Estimates for ideal, clean interfaces

| Crystal | Method | Remark | Result |
|---|---|---|---|
| tetragonal K2HgO2(001) covered by hexagonal ScB2(11-20) | ML-estimated r2SCAN+rVV10 | this method failed a lab check: work of separation | work of interfacial separation 2.2 J m⁻² |
| Fd-3m Fe3O4(100) on F-43m ZnSe(100) | ML-estimated r2SCAN+rVV10 | this method failed a lab check: work of separation | work of interfacial separation 1.1 J m⁻² |
| trigonal ZrS2(0001) covered by α-SeO2(100) | ML-estimated r2SCAN+rVV10 | - | work of interfacial separation 0.2 J m⁻² |
| Na(110) on Sn-ended SrSnO3(010) (orthorhombic perovskite structure) | ML-estimated r2SCAN+rVV10 | this method failed a lab check: a work of adhesion's change between two substrates | work of separation (WoS) 1.8 J m⁻² |
| I4/m Ti5Se4(100) on P-1 Ca2V2O7(001) | ML-estimated r2SCAN+rVV10 | this method failed a lab check: work of separation | work of interfacial separation 0.9 J m⁻² |
| AlB2-type YbSi2(11-20) covered by AlB2-type YSi2(11-20) | ML-estimated r2SCAN+rVV10 | - | work of interfacial separation 1.4 J m⁻² |
| cubic BaNbO3(110) covered by hexagonal TaSi2(10-10) | ML-estimated r2SCAN+rVV10 | - | work of interfacial separation 1.9 J m⁻² |
| orthorhombic SrH2(011) covered by rock-salt ThP(100) | ML-estimated r2SCAN+rVV10 | this method failed a lab check: work of separation | work of interfacial separation 1 J m⁻² |